Values estimated by a neural network for known or invented materials (not calculations)

Formula & Symmetry & Functional & B/G \\
\hline
Ti$_{2}$HfC$_{3}$ & No. 164 & ML-r2SCAN meta-GGA & 1.33 \\
GaZn$_{3}$Ir$_{4}$La$_{2}$ & No. 25 & ML-r2SCAN meta-GGA & 4.01 \\
HgBAsO$_{5}$ & No. 152 & ML-r2SCAN meta-GGA & 2.58 \\
PbLiCs$_{3}$O$_{4}$ & No. 14 & ML-r2SCAN meta-GGA & 2.57 \\
Fe$_{3}$Ti$_{7}$ & No. 12 & ML-r2SCAN meta-GGA & 2.23 \\
MgAu$_{2}$Sc$_{2}$ & No. 71 & ML-r2SCAN meta-GGA & 3.55 \\
AlInAg$_{2}$Te$_{4}$ & No. 82 & ML-r2SCAN+rVV10 & 3.19 \\
CaGa4In2 & Cmcm & ML-r2SCAN meta-GGA & 2.19 \\
Au$_{5}$Pd$_{2}$CuZn$_{8}$Hf$_{6}$ & No. 189 & ML-r2SCAN meta-GGA & 3.41 \\
Zr$_{6}$ON & No. 163 & ML-r2SCAN meta-GGA & 2.06 \\
Na3AlMo2O6(AsO4)2 & P-1 & ML-r2SCAN meta-GGA & 1.78 \\
Ag$_{2}$Fe$_{3}$ & No. 127 & ML-r2SCAN meta-GGA & 3.23 \\
Ni$_{7}$Te & No. 225 & ML-r2SCAN meta-GGA & 2.40 \\
InEu & No. 221 & ML-r2SCAN meta-GGA & 1.85 \\
NbCoB & P21/m & ML-r2SCAN meta-GGA & 1.61 \\
ThY$_{3}$Sb$_{4}$ & No. 65 & ML-r2SCAN+rVV10 & 1.68 \\